Predictions of a model fitted to DFT for known or invented materials (not calculations).

Formula	Symmetry	Functional	Remark	Highest Γ-point phonon frequency [cm-1]
GdAcV2O8	Cc	ML-PBE0	without LO-TO splitting	931
ZrSnO₃	R3m	ML-r2SCAN meta-GGA	without LO-TO splitting	668
La₂InO₂	I4/mmm	ML-r2SCAN meta-GGA	without LO-TO splitting	435
LiAu₃Ga	P2₁/m	ML-r2SCAN meta-GGA	without LO-TO splitting	278
BaSrAl2B2F16	P-1	ML-r²SCAN+rVV10	without LO-TO splitting	1077
GeO₂N	Pm	ML-r²SCAN+rVV10	without LO-TO splitting	2590
Mg2(PO4)Cl	Pna21	ML-r2SCAN meta-GGA	without LO-TO splitting	1133
Hg₅Zn₇Se₁₂	P2₁	ML-r²SCANh	without LO-TO splitting	234
Ba₂SrAs	R3m	ML-r²SCAN+rVV10	without LO-TO splitting	138
Ba3PdAs2	Pnma	ML-r2SCAN meta-GGA	without LO-TO splitting	174
CuUO₄	P2₁/m	ML-r²SCAN+rVV10	without LO-TO splitting	779
CsBaAsS₄	Pnma	ML-r²SCAN+rVV10	without LO-TO splitting	439
NaLuS2	R-3m	ML-r2SCAN meta-GGA	without LO-TO splitting	283
ordered Cd₀.₂₅Zn₀.₇₅Se	Amm2	ML-r²SCAN+rVV10	without LO-TO splitting	225
TaO(PO4)	Imm2	ML-r2SCAN meta-GGA	without LO-TO splitting	1167
Nb₂Fe₃Ru	R3̄m	ML-r2SCAN meta-GGA	without LO-TO splitting	342